ML estimates (not first-principles results).

Within ML-HSE, a $\mathrm{Cl_{O}}$ center in Ga$_{14}$Cd$_{11}$O$_{32}$ (space group C2, monoclinic) (remark: further charges may be stable) is found to have a trap level E$_{t}$ − E$_{v}$ (0/-1) of 3.22 eV.
Within ML-r2SCAN+rVV10 with HSE06 band edges, a $\mathrm{N_{Se}}$ center in GeSe$_{2}$ (space group P2$_{1}$/c, monoclinic) (remark: further charges may be stable) is found to have a trap level E$_{t}$ − E$_{v}$ (0/-1) of 0.84 eV.